Values estimated by a neural network for real and hypothetical materials.

## NaLiCs2I4 in Cm
ML-r²SCAN+rVV10 shifted to the HSE06 gap results
refractive index for 589 nm light polarised parallel to the c-axis: 1.79

## Ag2HfI2Cl4 in P-1, triclinic
ML-r²SCAN shifted to the HSE06 gap + spin-orbit coupling results
refractive index for 589 nm light polarised parallel to the c-axis: 2.23

## K4PrDy3Te8 in R-3m, rhombohedral
ML-r²SCAN+rVV10 shifted to the HSE06 gap results
refractive index for 589 nm light polarised parallel to the c-axis: 2.60

## CuHgSBr in Pmma, orthorhombic
ML-r²SCAN+rVV10 shifted to the HSE06 gap results
refractive index for 589 nm light polarised parallel to the c-axis: 2.67

## K3Ho3ZrS8 in R-3m, rhombohedral
ML-r²SCAN shifted to the HSE06 gap results
refractive index for 589 nm light polarised parallel to the c-axis: 2.16

## VO2Br in Pnma, orthorhombic
ML-r²SCAN+rVV10 shifted to the HSE06 gap results
refractive index for 589 nm light polarised parallel to the c-axis: 2.64

## Sr4As2S in I-4, tetragonal
ML-r²SCAN+rVV10 shifted to the HSE06 gap results
refractive index for 589 nm light polarised parallel to the c-axis: 3.14

## VGa2CoBr2Cl4 in P4/mmm, tetragonal
ML-r²SCAN+U shifted to the HSE06 gap results
refractive index for 589 nm light polarised parallel to the c-axis: 2.22

## Nd2NiO4 in I4/mmm, tetragonal
ML-r²SCAN+U shifted to the HSE06 gap results
refractive index for 589 nm light polarised parallel to the c-axis: 2.22

## LaHfTaO6 in P42nm, tetragonal
ML-r²SCAN shifted to the HSE06 gap results
refractive index for 589 nm light polarised parallel to the c-axis: 2.13

## Ta3O7F in Pnma, orthorhombic
ML-r²SCAN shifted to the HSE06 gap results
refractive index for 589 nm light polarised parallel to the c-axis: 2.20

## KYS2 in R-3m, rhombohedral
ML-r²SCAN shifted to the HSE06 gap results
refractive index for 589 nm light polarised parallel to the c-axis: 2.13

## TaWO5 in C2/c
ML-r²SCAN+U shifted to the HSE06 gap results
refractive index for 589 nm light polarised parallel to the c-axis: 2.54

## In6MnTi4O18 in Fmm2, orthorhombic
ML-r²SCAN+U shifted to the HSE06 gap results
refractive index for 589 nm light polarised parallel to the c-axis: 2.22

## Ca3Br2F4 in I4/mmm, tetragonal
ML-r²SCAN shifted to the HSE06 gap results
refractive index for 589 nm light polarised parallel to the c-axis: 1.70

## Rb2KSbSe4 in I-42m, tetragonal
ML-r²SCAN+rVV10 shifted to the HSE06 gap results
refractive index for 589 nm light polarised parallel to the c-axis: 2.32

## Cs2AsS3O12 in R-3m, rhombohedral
ML-r²SCAN+U shifted to the HSE06 gap results
refractive index for 589 nm light polarised parallel to the c-axis: 1.69

## Al2Fe2O7 in Fdd2, orthorhombic
ML-r²SCAN+U shifted to the HSE06 gap results
refractive index for 589 nm light polarised parallel to the c-axis: 2.97

## Tl4CdBr5 in R3m, rhombohedral
ML-r²SCAN+rVV10 shifted to the HSE06 gap results
refractive index for 589 nm light polarised parallel to the c-axis: 2.33

## V3Se3I in P3m1
ML-r²SCAN+rVV10 shifted to the HSE06 gap results
refractive index for 589 nm light polarised parallel to the c-axis: 3.03

## CaMn(PO4)BrF in P21/c
ML-r²SCAN+U shifted to the HSE06 gap results
refractive index for 589 nm light polarised parallel to the c-axis: 1.90

## K2Pt(IO3)6 in R-3, rhombohedral
ML-r²SCAN shifted to the HSE06 gap results
refractive index for 589 nm light polarised parallel to the c-axis: 2.11

## Na4Ce3NpS8 in C2/c, monoclinic
ML-r²SCAN+rVV10 shifted to the HSE06 gap results
refractive index for 589 nm light polarised parallel to the c-axis: 2.21

## K4Sb14As7I in Pmm2, orthorhombic
ML-r²SCAN+rVV10 shifted to the HSE06 gap results
refractive index for 589 nm light polarised parallel to the c-axis: 4.24